Estimated by a model fitted to DFT

the cubic GaSb(100)/tetragonal Bi$_2$O$_2$Se(101) interface was studied in estimated r2SCAN+rVV10, where its work of separation equals 0.81 J/m².
Within estimated r2SCAN+rVV10, the fcc Pd(110)/orthorhombic Ru$_5$Si$_3$(100) interface is found to have a work of separation of 4.36 J/m².
Within estimated r2SCAN+rVV10, the L10 NbIr(100)/cubic TiN(100) interface is found to have a work of separation of 3.29 J/m².
the L21 Co$_2$FeAl(110)/tetragonal CuAu(001) interface was studied in estimated r2SCAN+rVV10, where its work of separation equals 3.66 J/m².